Machine-learning estimates, not calculations

formula; theory; remark; ideal work of separation (W_sep) [J/m^2]
tetragonal Cu₂ZnSnSe₄(100) on tetragonal BaTiO₃(100); ML-predicted r2SCAN+rVV10; -; 0.42
Fm-3m Cu(100) on Imma BaAg2(112); ML-predicted r2SCAN+rVV10; -; 2.06
tetragonal Ba₂CaWO₆(110) on cubic NaBr(100); ML-predicted r2SCAN+rVV10; -; 0.73
hexagonal Tb(101̄0) on hexagonal Ti₃AlC₂(0001); ML-predicted r2SCAN+rVV10; -; 2.9
cubic La(100) on cubic LiCl(100); ML-predicted r2SCAN+rVV10; this method failed a lab check: work of separation; 0.51
rhombohedral Sr₃P₂O₈(011̄2) on monoclinic LaTaO₄(001); ML-predicted r2SCAN+rVV10; -; 1.87
tetragonal WSi₂(110) on cubic Na₂Te(111); ML-predicted r2SCAN+rVV10; this method failed a lab check: work of separation; 0.66
monoclinic TaSb₂(001) on orthorhombic BaAg₂(011); ML-predicted r2SCAN+rVV10; -; 1.37